Crystal & Symmetry & Theory & mh [m_0] \\
\hline
GaRh2V3O12 & Ibca & ML-r2SCAN+U & 3.3 \\
In5Sb2As3S15 & P-1 & ML-DFT (r2SCAN) & 2.36 \\
C5H4O2S3 & P21/c & ML-r2SCAN+rVV10 & 4.8 \\
CuMg30AlO32 & P4/mmm & ML-DFT (r2SCAN) & 16.1 \\